Estimates for ideal, clean interfaces

* interface between Ag(001) and orthorhombic perovskite-structured SrSnO$_3$(001): estimated r2SCAN+rVV10 (remark: this method failed a lab check: a work of adhesion's change between two substrates) work of separation W$_{sep}$ 1.18 J/m²
* Pnnm NiSb2(010) on P2/c GdTaO4(010): estimated r2SCAN+rVV10 (remark: this method failed a lab check: work of separation) work of separation W$_{sep}$ 0.34 J/m²
* SrGeTeO$_6$(0001) [P312] covered by Sr$_4$As$_2$O(101) [I4/mmm]: estimated r2SCAN+rVV10 work of separation W$_{sep}$ 1.43 J/m²
* P63/mmc C(0001) on I4/mmm NbGa3(001): estimated r2SCAN+rVV10 work of separation W$_{sep}$ 0.31 J/m²
* CaS(100) [Fm$\bar{3}$m] covered by Fe$_3$Si(100) [Fm$\bar{3}$m]: estimated r2SCAN+rVV10 (remark: this method failed a lab check: work of separation) work of separation W$_{sep}$ 1.19 J/m²
* Nb$_5$N$_6$(0001) [P6$_3$/mcm] covered by Bi(0001) [R$\bar{3}$m]: estimated r2SCAN+rVV10 work of separation W$_{sep}$ 1.44 J/m²
* BaO$_2$(001) [I4/mmm] covered by ThP(100) [Fm$\bar{3}$m]: estimated r2SCAN+rVV10 (remark: this method failed a lab check: work of separation) work of separation W$_{sep}$ 2.47 J/m²
* TiB(001) [Pnma] covered by TiIr$_3$(110) [Pm$\bar{3}$m]: estimated r2SCAN+rVV10 work of separation W$_{sep}$ 5.44 J/m²
* PtIn$_2$(110) [Fm$\bar{3}$m] covered by ErMg(110) [Pm$\bar{3}$m]: estimated r2SCAN+rVV10 work of separation W$_{sep}$ 2.59 J/m²
* CaO(100) [Fm$\bar{3}$m] covered by Li(110) [Im$\bar{3}$m]: estimated r2SCAN+rVV10 (remark: this method failed a lab check: work of separation) work of separation W$_{sep}$ 0.73 J/m²
* AgAlSe$_2$(110) [I$\bar{4}$2d] covered by NbN(100) [Fm$\bar{3}$m]: estimated r2SCAN+rVV10 (remark: this method failed a lab check: work of separation) work of separation W$_{sep}$ 1 J/m²
* P-3m1 CaI2(0001) on P3121 Se(10-10): estimated r2SCAN+rVV10 work of separation W$_{sep}$ 0.16 J/m²
* P63/mmc Re(10-11) on Pn-3m Cu2O(111): estimated r2SCAN+rVV10 (remark: this method failed a lab check: work of separation) work of separation W$_{sep}$ 3.11 J/m²
* Nb$_3$Au(111) [Pm$\bar{3}$n] covered by NbSe$_2$(0001) [P6$_3$/mmc]: estimated r2SCAN+rVV10 work of separation W$_{sep}$ 2.24 J/m²
* TiAl(101) [P4/mmm] covered by Y$_5$Ge$_3$(0001) [P6$_3$/mcm]: estimated r2SCAN+rVV10 work of separation W$_{sep}$ 2.3 J/m²
* WSe$_2$(0001) [P6$_3$/mmc] covered by Co$_2$MnGe(111) [Fm$\bar{3}$m]: estimated r2SCAN+rVV10 (remark: this method failed a lab check: work of separation) work of separation W$_{sep}$ 1.15 J/m²
* Ti$_3$B$_4$(001) [Immm] covered by Hf(10$\bar{1}$1) [P6$_3$/mmc]: estimated r2SCAN+rVV10 work of separation W$_{sep}$ 3.21 J/m²
* GaAs(111)B [F$\bar{4}$3m] covered by Ta(111) [Im$\bar{3}$m]: estimated r2SCAN+rVV10 (remark: this method failed a lab check: work of separation) work of separation W$_{sep}$ 3.62 J/m²
* Au(111) [Fm$\bar{3}$m] covered by VP(10$\bar{1}$0) [P6$_3$/mmc]: estimated r2SCAN+rVV10 work of separation W$_{sep}$ 1.9 J/m²
* AlF$_3$(01$\bar{1}$2) [R$\bar{3}$c] covered by CdAs$_2$O$_6$(10$\bar{1}$0) [P$\bar{3}$1m]: estimated r2SCAN+rVV10 work of separation W$_{sep}$ 1.41 J/m²
* BaS(100) [Fm$\bar{3}$m] covered by Ir$_3$Ge$_7$(100) [Im$\bar{3}$m]: estimated r2SCAN+rVV10 (remark: this method failed a lab check: work of separation) work of separation W$_{sep}$ 0.78 J/m²
* CoSi$_2$(110) [Fm$\bar{3}$m] covered by WB(001) [I4$_1$/amd]: estimated r2SCAN+rVV10 work of separation W$_{sep}$ 3.99 J/m²
* AgBr(100) [Fm$\bar{3}$m] covered by ThO$_2$(111) [Fm$\bar{3}$m]: estimated r2SCAN+rVV10 work of separation W$_{sep}$ 0.54 J/m²
* I4/mmm TiH2(112) on Fd-3m TiW(110) [bcc (110)]: estimated r2SCAN+rVV10 work of separation W$_{sep}$ 3.09 J/m²